Learned estimates of DFT results for known or invented materials (not first-principles results)

ML-r²SCAN gives a (001)-oriented surface of Cu2PtRuO5 (P2/m) a work function Φ of 5.49 eV.